| Crystal | Symmetry | Method | Photon energy hν at the 10 per micron onset of direct absorption [eV] |
|---|---|---|---|
| tetragonal francium sodium fluoride Fr3Na2F5 | I4/mmm | ML-r²SCAN shifted to the HSE06 gap + spin-orbit coupling | 7.69 |
| triclinic C14H15IO4S | P-1 | ML-r²SCAN+rVV10 shifted to the HSE06 gap | 4.78 |
| GePo2O6 | P21/c | ML-r²SCAN shifted to the HSE06 gap | 4.99 |
| monoclinic cesium rubidium lithium hydride CsRbLiH3 | P2_1/c | ML-r²SCAN shifted to the HSE06 gap | 4.59 |
| orthorhombic cadmium indium chloride CdIn2Cl6 | Amm2 | ML-r²SCAN+rVV10 shifted to the HSE06 gap | 3.69 |
| monoclinic Rb-Cu-Ca-Bi compound Rb2Cu2CaBi2 | P2_1/c | ML-r²SCAN shifted to the HSE06 gap + spin-orbit coupling | 1.69 |
| monoclinic strontium palladium oxide SrPdO3 | C2/m | ML-r²SCAN shifted to the HSE06 gap | 3.48 |
| monoclinic Ca2Ga2Sb2S | C2/m | ML-r²SCAN+rVV10 shifted to the HSE06 gap | 1.84 |
| C20H13NO2S | P-1 | ML-r²SCAN+rVV10 shifted to the HSE06 gap | 3.15 |
| triclinic K2ZnZrSeS3 | P1 | ML-r²SCAN shifted to the HSE06 gap | 3.51 |
| K4Y3BiTe8 | R-3m | ML-r²SCAN+rVV10 shifted to the HSE06 gap | 2.73 |
| NaThCoH6 | F-43m | ML-r²SCAN shifted to the HSE06 gap | 2.60 |
| rhombohedral Be2P2S6 | R-3 | ML-r²SCAN+rVV10 shifted to the HSE06 gap | 4.24 |
| triclinic (NH4)2PO2NH2Se | P-1 | ML-r²SCAN+rVV10 shifted to the HSE06 gap | 5.66 |
| C14H11ClN2OS | P-1 | ML-r²SCAN+rVV10 shifted to the HSE06 gap | 3.77 |
| Y2V5Fe3O20 | Pnc2 | ML-r²SCAN shifted to the HSE06 gap | 4.01 |